Rough figures, taken from calculations and perturbed at random

{"compound": "wurtzite AlN", "space_group": "P63mc", "system": "C on N's site next to Ti on Al's site", "method": "approximate HSE06", "+1/0 level, VBM-referenced [eV]": 1.28}